Estimated by a model fitted to DFT

Compound  Space group  Case  Theory  Result
rutile TiO2  P42/mnm  Ga_Ti-C_i complex  surrogate HSE06  binding energy (attraction positive) for Ga_Ti(-1) + C_i(+2) → Ga_Ti–C_i(+1) 0.56 eV
α-Al2O3  R-3c  Si_Al-Sn_Al pair  surrogate HSE06  association energy for Si_Al(+1) + Sn_Al(+1) → Si_Al–Sn_Al(+2) -0.4 eV